Formula; Space group; Functional; Remark; Result
HgBe₂Pu₂SrO₈; P3; ML-r²SCAN; -; conduction-band effective mass 12.7 m₀
Te₂S (11-1); Pm; ML-r2SCAN+rVV10; -; ionization potential 5.22 eV
Fe₃Te₂S; Cmm2; ML-r2SCAN+rVV10; -; effective hole mass 1.55 m₀
Zr₂HfSb₂; P4/mbm; ML-r²SCAN; -; Drude plasma energy ħΩ_p 2.36 eV
IrAl₇Pm₈O₂₄ (110); P-1; ML-r²SCAN; -; γ_surf 1.71 J/m2
Ti₂CuLi₃O₆; C2/m; ML-HSE06; -; predicted electronic band gap 2.69 eV
SrO(110) covered by TiAl(101); -; ML-r2SCAN+rVV10 with HSE06 band edges; -; Schottky barrier height for electrons 0.72 eV
a-Si-Zn-O (cation ratio Si:Zn = 79:21); -; ML-r²SCAN; a learned potential made the glass; ε(0) 4.94